Machine-learning estimates, not calculations

When the 1NN complex of a single Cr interstitial with Hf substituting for Ga in β-Ga2O3 is calculated with estimated HSE06, the binding energy evaluated at the host's own trapped hole's level is -1.22 eV.

We ran ML-HSE06 on the first-neighbour pair formed by the O_C substitutional defect and the Sr-on-Si substitution in 4H-SiC (remark: shallow levels aren't counted) and found that its transition level above valence band (+1/0) is 0.7 eV.

When Fe on the Al sublattice directly beside C at a site normally held by Al in wurtzite AlN (space group P63mc) is calculated with ML-predicted HSE06 (remark: shallow levels aren't counted), the energy of the +1/0 transition above the valence band top is 2.6 eV.

When the Na_Ti-Re_Ti pair in rutile TiO2 is calculated with surrogate HSE06 (remark: shallow levels aren't counted), the location of ε(-2/-3) above the valence band edge is 3.06 eV.

We ran surrogate HSE06 on Ar migration by the interstitial mechanism in YOF (space group R-3m) (rhombohedral, charge 0) and found that its energy barrier for diffusion (excluding formation) is 1.36 eV.

When Ca at a Ge site next to Ga on the Si site in SiGe, ordered as zinc blende (the real alloy is random) is calculated with surrogate HSE06, the binding energy with pair and constituents neutral is 0.79 eV.

We ran ML-estimated HSE06 on Cr at an interstitial site as a nearest neighbour of one Re atom in place of a host Cd atom in zinc-blende CdTe (space group F-43m) and found that its binding energy (Fermi level at the valence band's top) is -0.39 eV.

We ran ML-predicted HSE06 on the nearest-neighbour pair of a single Re atom replacing Hf and substitutional Sn on the Hf site in monoclinic HfO2 and found that its neutral-state association energy is 0.01 eV.

We ran surrogate HSE06 on a nearest-neighbor pair of a V_Ga vacancy and a Si_Ga substitution in wurtzite GaN (space group P63mc) (remark: shallow levels aren't counted) and found that its transition level for 0/-1 relative to the VBM is 1.49 eV.

We ran ML-HSE06 on a nearest-neighbor pair of a vacancy on the Zn site and Be replacing a Ga atom in InGaZnO4 (space group P2/m) (an ordered alloy) and found that its E_B (neutral) is 1.14 eV.

We ran ML-predicted HSE06 on the nearest-neighbour pair of Fe at a site normally held by Al and the F_i defect in α-Al2O3 and found that its Fermi-level-dependent binding energy at the conduction band's bottom is -0.39 eV.

We ran surrogate HSE06 on a complex of an As atom occupying a C site and a K interstitial in C (space group Fd-3m) and found that its binding energy (positive if they attract) (Fermi level at the valence band's top) is -1.36 eV.

We ran estimated HSE06 on Hf replacing an In atom paired with a Cr interstitial in bixbyite In2O3 (remark: shallow levels aren't counted) and found that its energy of the +2/+1 transition below the conduction band bottom is 0.52 eV.

We ran estimated HSE06 on N on the O sublattice paired with Sn substituting for Sc at nearest-neighbour distance in bixbyite Sc2O3 and found that its binding energy (positive if they attract) (N_O(+4) + Sn_Sc(+1) → N_O–Sn_Sc(+5)) is -1.13 eV.

We ran estimated HSE06 on the Zr interstitial with charge +4 in WSe2 (bulk 2H) and found that its migration barrier is 1.66 eV.

We ran ML-HSE06 on a complex of a Mg atom occupying a Zr site and Zn on the Zr site in monoclinic ZrO2 and found that its binding energy (positive if they attract) (Fermi level at mid-gap) is -0.53 eV.